# Values estimated by a neural network for known or invented materials (not calculations)

[ML-r2SCAN] Cd4MnFe4Al6Se20 (R-3m, No. 166): net moment = 0.003 μB per atom
[ML-r2SCAN+rVV10] cubic Sc3InN(110) grown on monoclinic AlNbO4(110): interface dipole = -0.88 eV
[ML-r2SCAN] Cu2Mg2Zn (C2/c): elastic constant (C11) = 125 GPa
[ML-r2SCAN+U] Cs2VO(P2O7) (Pnma, No. 62): hole mass (along c) = 23.4 m_e
[ML-r2SCAN] Pd3PtCa4 (P4/mmm, No. 123): unscreened plasma energy of free electrons = 3.97 eV
[ML-r2SCAN+rVV10] cubic Rh(111) grown on cubic ZnGa2O4(100): shortest distance across = 2.03 Å
[ML-r2SCAN] Sr2LuAlO5 (Cmc2_1, No. 36): vibrational free energy (298 K) = 30 meV/atom
[ML-r2SCAN] orthorhombic Mo2NiB2: daylight through a 10 nm film = 17.9 %